Estimated by a model fitted to DFT

face-centered cubic Pd(111) on a tetragonal Pt₂Si(101) substrate by surrogate r2SCAN+rVV10 -> work of separation 3.12 J m⁻²
Im-3m W(100) on P-3m1 TiSe2(0001) by surrogate r2SCAN+rVV10 -> work of separation 2.45 J m⁻²
TiN(001) on top of B-terminated W₂B(001) by surrogate r2SCAN+rVV10 (remark: this method has passed no lab check, and failed one on pairs that react) -> work of separation 2.18 J m⁻²
NiAl(110) on top of AlN(112̄0) by surrogate r2SCAN+rVV10 (remark: this method failed its lab check) -> work of separation 1.72 J m⁻²
trigonal SiTe₂(101̄0) on a hexagonal ScB₂(101̄1) substrate by surrogate r2SCAN+rVV10 -> work of separation 1.57 J m⁻²
face-centered cubic Au(100) on a monoclinic Li₃TaO₄(001) substrate by surrogate r2SCAN+rVV10 (remark: this method failed a lab check: work of separation) -> work of separation 0.8 J m⁻²
Pnma Nb2C(201) on Cmcm YGe(010) by surrogate r2SCAN+rVV10 -> work of separation 2.81 J m⁻²
Cmc21 Rb2Se3(110) on R-3m CdCl2(0001) by surrogate r2SCAN+rVV10 -> work of separation 0.22 J m⁻²
Re(0001) on top of TiSi-terminated Ti₅Si₃(101̄1) by surrogate r2SCAN+rVV10 (remark: this method has passed no lab check, and failed one on pairs that react) -> work of separation 3.97 J m⁻²
Pmmn Ag3Sn(001) on F-43m BP(100) by surrogate r2SCAN+rVV10 (remark: this method failed a lab check: work of separation) -> work of separation 1.77 J m⁻²
MAX-phase Zr₂InN(0001) on an orthorhombic PtGe₂(110) substrate by surrogate r2SCAN+rVV10 -> work of separation 3.55 J m⁻²
B2 TbZn(110) on a cubic PtAl(110) substrate by surrogate r2SCAN+rVV10 -> work of separation 3.33 J m⁻²
tetragonal Nb₅Si₃(110) on a skutterudite IrAs₃(110) substrate by surrogate r2SCAN+rVV10 (remark: this method failed a lab check: work of separation) -> work of separation 3.66 J m⁻²
monoclinic Nb₂Se₃(101̄) on a Chevrel-phase Mo₃Te₄(101̄1) substrate by surrogate r2SCAN+rVV10 -> work of separation 0.39 J m⁻²
I4/mmm Rb2HgO2(110) on Fdd2 Au2O3(010) by surrogate r2SCAN+rVV10 -> work of separation 1.87 J m⁻²
hexagonal NbSi₂(0001) on an AlB2-type ThNi₂(0001) substrate by surrogate r2SCAN+rVV10 -> work of separation 4.59 J m⁻²
orthorhombic Ta₅B₆(010) on an orthorhombic Ba₂ZnBi₂(010) substrate by surrogate r2SCAN+rVV10 (remark: this method failed a lab check: work of separation) -> work of separation 1.53 J m⁻²
cubic PtSn₂(110) on a B2 TmTl(111) substrate by surrogate r2SCAN+rVV10 -> work of separation 2.02 J m⁻²
Fm-3m VN(100) on Pm-3m SrHg(100) by surrogate r2SCAN+rVV10 -> work of separation 1.4 J m⁻²
tetragonal TiH₂(101) on a cubic Laves phase NdMg₂(111) substrate by surrogate r2SCAN+rVV10 -> work of separation 1.8 J m⁻²
Co2Si-type Ni₂Ge(001) on a cubic InP(110) substrate by surrogate r2SCAN+rVV10 (remark: this method failed a lab check: work of separation) -> work of separation 2.31 J m⁻²
C2/c Pd5B2(201) on Fm-3m HfN(100) by surrogate r2SCAN+rVV10 -> work of separation 2.82 J m⁻²
hexagonal BaAg₅(0001) on a tetragonal Nb₃Si(110) substrate by surrogate r2SCAN+rVV10 -> work of separation 2.68 J m⁻²
body-centered cubic V(100) on a hexagonal Zr(101̄0) substrate by surrogate r2SCAN+rVV10 -> work of separation 3.85 J m⁻²
orthorhombic Fe₃Al₂Si₄(001) on an A15 W(111) substrate by surrogate r2SCAN+rVV10 -> work of separation 5.32 J m⁻²
hexagonal Hf(0001) on a cubic YIr₂(100) substrate by surrogate r2SCAN+rVV10 -> work of separation 4.66 J m⁻²
P-3m1 Ta2C(0001) on C2/m CoGe(001) by surrogate r2SCAN+rVV10 -> work of separation 4.61 J m⁻²
hexagonal MoN(101̄1) on a hexagonal YGa₂(0001) substrate by surrogate r2SCAN+rVV10 -> work of separation 3.31 J m⁻²
orthorhombic BaCu₂S₂(101) on a hexagonal CdS(101̄0) substrate by surrogate r2SCAN+rVV10 -> work of separation 1.08 J m⁻²
face-centered cubic Al(100) on a rhombohedral RbLaO₂(101̄4) substrate by surrogate r2SCAN+rVV10 (remark: this method failed a lab check: work of separation) -> work of separation 0.74 J m⁻²
monoclinic Nb₆C₅(021) on an orthorhombic YGe(010) substrate by surrogate r2SCAN+rVV10 -> work of separation 2.46 J m⁻²
trigonal TiS₂(0001) on a rhombohedral ZnGeO₃(0001) substrate by surrogate r2SCAN+rVV10 -> work of separation 0.47 J m⁻²